Task: estimate the ML-HSE06 result for amorphous Si77La18Ti5 oxide (remark: a learned potential made the glass).
Answer: predicted band gap Eg including band-tail states 5.3 eV

Q: What does ML-r²SCAN give for a-(SiO2)0.883(Y2O3)0.117 (remark: a learned potential made the glass)?
A: The predicted band gap Eg including band-tail states is 4.8 eV.

Q: What does ML-r2SCAN+D3 give for a-Ga22Ge10Sb5Se63 (at.%) (remark: a learned potential made the glass)?
A: The predicted energy gap excluding band tails is 1.8 eV.

Task: estimate the ML-HSE06 result for amorphous Ga83Sc17 oxynitride with 34% N (remark: a learned potential made the glass).
Answer: predicted band gap Eg including band-tail states 3.3 eV

Q: What does ML-r²SCAN give for a-Si₀.₈₅Ti₀.₁₅O₁.₁₇N₀.₅₅ (remark: a learned potential made the glass)?
A: The predicted band gap Eg including band-tail states is 2.0 eV.

Q: What does ML-HSE06 give for a-Ge23Se62S15 (at.%) (remark: a learned potential made the glass)?
A: The predicted energy gap excluding band tails is 2.5 eV.

Task: estimate the ML-HSE06 result for a-Ge13Si17Te42Se18S10 (at.%) (remark: a learned potential made the glass).
Answer: predicted energy gap excluding band tails 1.8 eV

Q: What does ML-HSE06 give for a-(MgO)0.667(Al2O3)0.258(SiO2)0.075 (remark: a learned potential made the glass)?
A: The predicted band gap Eg including band-tail states is 4.8 eV.

Q: What does ML-HSE06 give for amorphous Ca47Ti33Si20 oxide (remark: a learned potential made the glass)?
A: The predicted band gap Eg including band-tail states is 4.6 eV.

Q: What does ML-r2SCAN+D3 give for a-Ge19As9S72 (at.%) (remark: a learned potential made the glass)?
A: The predicted energy gap excluding band tails is 2.4 eV.

Q: What does ML-HSE06 give for amorphous Y43Sr29Si28 oxynitride with 20% N (remark: a learned potential made the glass)?
A: The predicted band gap Eg including band-tail states is 3.8 eV.

Task: estimate the ML-HSE06 result for amorphous As51Ta28Sc21 oxynitride with 25% N (remark: a learned potential made the glass).
Answer: predicted band gap Eg including band-tail states 3.5 eV

Task: estimate the ML-r²SCAN result for a-(TeO2)0.523(SrO)0.451(Al2O3)0.026 (remark: a learned potential made the glass).
Answer: predicted band gap Eg including band-tail states 2.8 eV

Q: What does ML-r²SCAN give for a-(SiO2)0.953(Ta2O5)0.047 (remark: a learned potential made the glass)?
A: The predicted band gap Eg including band-tail states is 4.7 eV.

Q: What does ML-HSE06 give for a-Ga66Ge11Te23 (at.%) (remark: a learned potential made the glass)?
A: The predicted energy gap excluding band tails is 1.6 eV.

Q: What does ML-r2SCAN+D3 give for amorphous Ge19Si7Ga7Te67 (remark: a learned potential made the glass)?
A: The predicted energy gap excluding band tails is 1.0 eV.